Surrogate-model predictions

compound, functional, work of separation per unit area [J/m²]
hexagonal Zn(0001)/tetragonal Ta3B2(100) interface, ML-r²SCAN+rVV10, 3.1